At the ML-r²SCAN+rVV10 level, P-3m1 La2O2S(0001) on C2/m Ga4GeO8(20-1) (remark: this method failed a lab check) shows an interfacial work of separation of 0.64 J/m².
According to ML-r²SCAN+rVV10, WC-type MoP(10-10) on top of hexagonal WS2(0001) (remark: this method failed a lab check) has an interfacial work of separation of 0.36 J/m².